About these data: all values are estimated by a machine-learned model of the named method and are neither calculated nor measured. Some random noise has been added.

We consider the Cu(001)/RuO2(100) (rutile structure) boundary decorated with H at 0.85 monolayer coverage (remark: this method has passed no lab check, and failed one on pairs that react), for which the estimated r2SCAN+rVV10 impurity-modified work of separation is 2.1 J/m2.
Method: estimated HSE06; property: association energy (energy released on pairing, with all species neutral); structure: Si at a site normally held by O paired with P substituting for Hf at nearest-neighbour distance in HfO2 (Pca21); value: about 6.0 eV.
With exchange and correlation described by estimated r2SCAN, the minimum segregation energy (interface minus semiconductor interior, at the most favourable site) for Cr at an interstitial site sitting between the La5Si3 film and the Ge(111) surface (remark: an idealized interface) is -2.6 eV.
For reference, the estimated HSE06 defect-pair binding energy (all species neutral, positive for attraction) for Mo on a host lattice site and a substitutional Ru atom on neighbouring sites in germanium is 1.03 eV.
The value we adopt for the estimated HSE06 binding energy (cost of moving the two defects far apart, all species neutral) of the first-neighbour pair formed by a single Mo atom replacing Si and the Co_i defect in Si is 1.8 eV.
Using estimated r2SCAN, we find that the solute segregation energy (energy with the dopant at its preferred interface site less that with it in the semiconductor) for Mg on a host lattice site at the Ti2Pd/Si(110) interface (remark: an idealized interface) is -2.8 eV.
In this work, the pairing energy (isolated neutral defects minus neutral pair, positive if bound) for the La_Si substitutional defect and an interstitial Nb atom on neighbouring sites in SiGe (F-43m) at the estimated HSE06 level is 2.1 eV.
For interstitial Al and Al at an interstitial site on neighbouring sites in germanium, estimated HSE06 gives the pair dissociation energy (energy needed to split the neutral pair into isolated neutral defects) as 1.48 eV.
The short answer is that the estimated r2SCAN work of separation (relaxed separated slabs minus the joined interface, per unit area, with the impurity on its preferred side) for the Ag(111)/B-ended TaB2(0001) (aluminium diboride structure) interface after the addition of C at a dose of 8.7e14 cm^-2 (remark: not checked against measurements) is 1.36 J/m2.
In the estimated r2SCAN description of the Cr interstitial at the junction of Sc5Si3 and SiGe(001) (remark: an idealized interface), the solute segregation energy (energy with the dopant at its preferred interface site less that with it in the semiconductor) is -2.07 eV.
If you need the relaxed separation energy per unit area for Sn(100) bonded to lithiophosphate-type Li3PO4(110) with an amount of C equivalent to 1.08 ML in between (remark: not checked against measurements), estimated r2SCAN gives about 0.1 J/m2.
Estimated HSE06 binding energy (drop in energy from two distant neutral defects to one neutral pair) for Ge (Fd-3m) containing one Au atom in place of a host Ge atom and O on the Ge sublattice as nearest neighbours: 1.0 eV.
Using estimated r2SCAN, we find that the dopant segregation energy (best interface site relative to the semiconductor interior, negative if the interface is preferred) for N on the Ge sublattice at the interface of Ca5Si3 on Ge(001) (remark: an idealized interface) is -2.0 eV.
According to estimated HSE06, the binding energy (drop in energy from two distant neutral defects to one neutral pair) for orthorhombic Si2N2O with one Ti atom in an interstitial position sitting right next to the Zr_Si substitutional defect equals about 1.3 eV.
The entry for B substituting for Ge as a nearest neighbour of S occupying one Ge site in SiGe, ordered as zinc blende (the real alloy is random) records the estimated HSE06 defect binding energy (pair and separate parts all uncharged, positive means bound) as 1.1 eV.
The estimated r2SCAN+rVV10 functional places the relaxed separation work (lower of the values for leaving the impurity on the film or on the substrate) for Ce(001) on anti-CdI2-type Ta2C(01-11) with 0.80 ML of Mn where the two meet (remark: this method has passed no lab check, and failed one on pairs that react) at 3.7 J/m².
The estimated HSE06 binding energy (cost of moving the two defects far apart, all species neutral) for the 1NN complex of the Co interstitial with the Fe_i defect in GeO2 (P3121) is 1.13 eV.
According to estimated HSE06, the pair binding strength (energy by which the neutral pair lies below its separate neutral constituents) for Sb at a site normally held by O and the Al interstitial side by side in θ-Al2O3 equals 3.8 eV.
